Calculated results with some random noise added

Formula	Symmetry	System	Theory	Remark	Result
4H-SiC	P63mc	P on Si's site next to interstitial O	approximate DFT-HSE06	-	(+1/-1) thermodynamic transition level above the valence band edge 2.12 eV
wurtzite GaN	P63mc	Mn on Ga's site	approximate DFT-HSE06	-	acceptor ionization energy (0/-1) 1.45 eV
ferroelectric orthorhombic hafnium(IV) oxide	-	La_Hf–Ta_Hf pair	approximate DFT-HSE06	-	(+1/0) thermodynamic transition level above the valence band edge 0.98 eV
beta-Ga2O3	C2/m	N on O's site next to Zn on Ga's site	approximate DFT-HSE06	N_O–Zn_Ga(+6) is lower with its parts further apart; N_O–Zn_Ga(+6) may not be converged; the host may rearrange around N_O–Zn_Ga(+4)	(+6/+4) thermodynamic transition level above the valence band edge 0.39 eV
alpha-quartz silicon(IV) oxide	-	B_Si–Ge_Si pair	approximate DFT-HSE06	-	(+1/0) thermodynamic transition level above the valence band edge 0.45 eV
cubic scandium sesquioxide	#206	N_O–V_Sc pair	approximate DFT-HSE06	-	(+2/+1) thermodynamic transition level above the valence band edge 2.35 eV
hafnium(IV) silicate (HfSiO4)	#141	B_Si–N_O pair	approximate DFT-HSE06	B_Si–N_O(+1) has rearranged away from the named sites	(+1/-1) thermodynamic transition level above the valence band edge 2.43 eV
rhombohedral lanthanum aluminium oxide	#167	V_O–V_O pair	approximate DFT-HSE06	-	(+2/+1) thermodynamic transition level above the valence band edge 3.54 eV
C	Fd-3m	Mg on C's site next to S on C's site	approximate DFT-HSE06	-	(0/-2) thermodynamic transition level above the valence band edge 5.24 eV
disilicon dinitride oxide (Si2N2O)	#36	F_O–V_N pair	approximate DFT-HSE06	F_O–v_N(0) can rearrange into a lower defect; F_O–v_N can rearrange into a lower defect	(+2/0) thermodynamic transition level above the valence band edge 2.06 eV
ordered Hf0.5Zr0.5O2	#7	La_Hf–H_i pair, modeled as an ordered alloy	approximate DFT-HSE06	the host may rearrange around La_Hf–H_i(+2)	(+2/+1) thermodynamic transition level above the valence band edge 0.94 eV
2H-tungsten(IV) selenide	-	H_i	approximate DFT-HSE06	-	(+1/0) thermodynamic transition level above the valence band edge 0.81 eV